trigonal Rb<sub>3</sub>NaMo<sub>2</sub>O<sub>8</sub> (space group P-3m1)
functional: ML-r²SCAN
conduction-band effective mass: 6.1 m₀

orthorhombic Ba<sub>2</sub>BO<sub>4</sub> (space group Pbam), (101) face
functional: ML-r²SCAN
workfunction: 4.15 eV

monolayer ZrNCl on Ni(100)
functional: ML-r2SCAN+rVV10 with HSE06 band edges
remark: this method failed a lab check
n-type SBH: 0.06 eV

cubic Li<sub>7</sub>Mn<sub>16</sub>Si<sub>8</sub>Pd (space group F-43m)
functional: ML-GGA-PBEsol
formation energy per atom: -0.15 eV per atom